Calculated results with some random noise added

approximate DFT-HSE06 gives diffusion of interstitial vanadium in ordered crystalline InGaZnO4 (+4 charge state, unpaired electrons: 1) (remark: In r2SCAN a form with the displaced host atom further from the guest, or the host further rearranged, lies up to 0.4 eV below the lowest compact form) a migration barrier height along [0 1 0] of 0.91 eV.

approximate DFT-HSE06 gives Al on Zr's site next to F on O's site in HfZrO4 (Pc) (an ordered alloy) a pair binding energy (positive means attraction) for neutral defects of 5.48 eV.

approximate DFT-HSE06 gives the P–vacancy pair in c-Si (remark: the host may rearrange around v_Si(-2)) a pair binding energy (positive means attraction) for n-type limit, EF = Ec of 1.4 eV.

approximate DFT-HSE06 gives C on O's site next to W on Hf's site in monoclinic HfO2 (P21/c) (remark: some electrons of C_O–W_Hf(-4) may be the host's own; C_O–W_Hf can rearrange into a lower defect) a pair binding energy (positive means attraction) for C_O (q = -2) + W_Hf (q = -1) + e⁻ ⇌ (C_O–W_Hf) (q = -4) of -0.09 eV.

approximate DFT-HSE06 gives Be on C's site next to interstitial C in C (Fd-3m) (remark: Be_C–C_i(+2) has rearranged away from the named sites) a pair binding energy (positive means attraction) for Be_C (q = +1) + C_i (q = +1) ⇌ (Be_C–C_i) (q = +2) of 10.67 eV.

approximate DFT-HSE06 predicts that Sr on La's site next to interstitial H in hexagonal La2O3 (P-3m1) has a pair binding energy (positive means attraction) for Sr_La (q = -1) + H_i (q = -1) ⇌ (Sr_La–H_i) (q = -2) of 0.34 eV.

approximate DFT-r2SCAN gives Mo migration by the interstitial mechanism in YOF (R-3m) (rhombohedral, charge +2) (remark: In r2SCAN the search met a form with two or more host atoms on other elements' sites, 3.9 eV under the path's top; The program warned of excitonic_instability at the lowest form or on the highest hop, so an electronic state may not be the lowest) a migration barrier within the (0 0 1) plane of 4.6 eV.

approximate DFT-HSE06 predicts that substitutional Ga on the Si site neighboring substitutional C on the O site in α-quartz SiO2 (remark: C_O–Ga_Si(+3) can rearrange into a lower defect; C_O–Ga_Si(+3) may not be converged; C_O–Ga_Si can rearrange into a lower defect; the host may rearrange around C_O–Ga_Si(+3)) has a pair binding energy (positive means attraction) for C_O (q = +2) + Ga_Si (q = +1) ⇌ (C_O–Ga_Si) (q = +3) of 5.86 eV.

approximate DFT-HSE06 predicts that a missing Ga atom neighboring substitutional Sc on the Ga site in hexagonal GaN (remark: Sc_Ga–v_Ga can rearrange into a lower defect) has a pair binding energy (positive means attraction) for p-type limit, EF = Ev of 0.26 eV.

approximate DFT-HSE06 predicts that Si on B's site next to a vacancy of N in h-BN (P63/mmc) has a pair binding energy (positive means attraction) for Si_B (q = -1) + V_N (q = -1) ⇌ (Si_B–V_N) (q = -2) of 3.42 eV.

approximate DFT-r2SCAN predicts that diffusion of interstitial Ge in bixbyite Sc2O3 (neutral) has a migration barrier for 3D percolation of 1.23 eV.

approximate DFT-HSE06 gives Ge on Al's site next to Ti on Al's site in alpha-Al2O3 (R-3c) (remark: some electrons of Ge_Al–Ti_Al(-3) may be the host's own) a pair binding energy (positive means attraction) for Ge_Al (q = -2) + Ti_Al (q = -1) ⇌ (Ge_Al–Ti_Al) (q = -3) of -0.33 eV.

approximate DFT-HSE06 gives substitutional Mg on the Zr site neighboring substitutional Ga on the Zr site in baddeleyite (ZrO2) a pair binding energy (positive means attraction) for n-type limit, EF = Ec of -0.23 eV.

approximate DFT-HSE06 predicts that a Ga interstitial neighboring substitutional In on the Ga site in beta-Ga2O3 (C2/m) has a pair binding energy (positive means attraction) for n-type limit, EF = Ec of -0.02 eV.

approximate DFT-r2SCAN gives diffusion of interstitial Co in garnet Y3Al5O12 (neutral, unpaired electrons: 1) a migration barrier for 3D percolation of 0.46 eV.

approximate DFT-HSE06 predicts that substitutional Zr on the Al site neighboring substitutional Be on the Al site in wurtzite AlN has a (0/+) charge transition level above the VBM of 0.38 eV.

approximate DFT-HSE06 predicts that substitutional Ge on the In site neighboring substitutional F on the O site in bixbyite In2O3 (Ia-3) has a pair binding energy (positive means attraction) for F_O (q = +1) + Ge_In (q = +1) ⇌ (F_O–Ge_In) (q = +2) of -0.47 eV.

approximate DFT-HSE06 predicts that interstitial H neighboring substitutional W on the Mo site in 2H-MoS2 has a (−/0) charge transition level above the VBM of 1.17 eV.

approximate DFT-HSE06 gives substitutional Cl on the Se site neighboring substitutional Al on the Zn site in zinc-blende ZnSe (F-43m) (remark: the host may rearrange around Al_Zn–Cl_Se(0)) a pair binding energy (positive means attraction) for neutral defects of -0.04 eV.

approximate DFT-HSE06 predicts that a missing W atom neighboring substitutional P on the Se site in 2H-WSe2 (remark: P_Se–v_W can rearrange into a lower defect) has a (2−/−) charge transition level above the VBM of 1.17 eV.

approximate DFT-HSE06 predicts that a missing Si atom neighboring substitutional Hf on the Si site in β-Si3N4 (P63/m) (remark: Hf_Si–v_Si(0) can rearrange into a lower defect; the host may rearrange around Hf_Si–v_Si(0); Hf_Si–v_Si can rearrange into a lower defect; v_Si can rearrange into a lower defect) has a pair binding energy (positive means attraction) for Hf_Si (q = 0) + V_Si (q = 0) ⇌ (Hf_Si–V_Si) (q = 0) of 2.15 eV.

approximate DFT-HSE06 gives substitutional Ti on the Si site neighboring a Si-on-C antisite defect in 4H-SiC (P63mc) a pair binding energy (positive means attraction) for neutral defects of 0.43 eV.